Estimates for ideal, clean interfaces

[ML-predicted r2SCAN+rVV10] film of WC-type MoP(10-10) on cubic LaPd3(111): work of separation W_sep = 2.51 J/m^2